Machine-learning estimates, not calculations

ML-HSE06 run on GeO2 (P42/mnm), I(O) diffusing via V(O) in the +1 charge state, rutile finished: migration barrier = 3.93 eV
surrogate r2SCAN run on TiO2 (I41/amd), mobile interstitial P in charge state +3, anatase finished: long-range migration barrier = 1.73 eV
estimated r2SCAN run on YOF, Ta interstitial in the +1 charge state, rhombohedral finished: migration enthalpy = 1.71 eV
ML-predicted HSE06 run on ZrO2 (P42/nmc), Sn migration by the interstitial mechanism, tetragonal, charge +4 finished: migration barrier = 2.61 eV
estimated r2SCAN run on SiC (P63mc), migration of interstitial As, 4H, charge -1 finished: long-range migration barrier = 1.9 eV
ML-predicted r2SCAN run on SnO2 (P42/mnm), Fe interstitial with charge +3, rutile finished: rate-limiting migration barrier = 0.61 eV
ML-HSE06 run on LaAlO3 (R-3c), N migration by the interstitial mechanism, rhombohedral, charge -3 finished: migration energy = 1.71 eV
estimated r2SCAN run on α-Al2O3, Sb on the Al site paired with a Al vacancy [-1] finished: kinetic barrier to long-range diffusion = 2.58 eV
estimated r2SCAN run on In2O3, interstitial Ru atoms [+3], bixbyite finished: hopping barrier for long-range diffusion = 1.8 eV
ML-predicted r2SCAN run on bulk 2H-WS2, interstitially diffusing Zr, q = +2 finished: energy barrier for diffusion (excluding formation) = 1.72 eV
surrogate HSE run on Ge (Fd-3m), vanadium migration by the interstitial mechanism, diamond-cubic, charge +3 finished: migration barrier = 1.03 eV
ML-predicted r2SCAN run on La2O3 (P-3m1), P_O + V_O complex carrying total charge -1, hexagonal finished: diffusion barrier = 2.82 eV
ML-estimated r2SCAN run on Y3Al5O12 (Ia-3d), Pd_i [0], garnet finished: migration enthalpy = 0.55 eV
ML-r2SCAN run on Al (Fm-3m), Ba_Al–V_Al complex, fcc finished: kinetic barrier to long-range diffusion = 1.51 eV
estimated r2SCAN run on ZnSe (F-43m), Cr migration by the interstitial mechanism, zinc-blende, charge 0 finished: diffusion barrier = 0.62 eV
ML-predicted r2SCAN run on SrTiO3 (I4/mcm), substitutional F on the O sublattice diffusing with a O vacancy carrying total charge +3, tetragonal finished: long-range migration barrier = 0.63 eV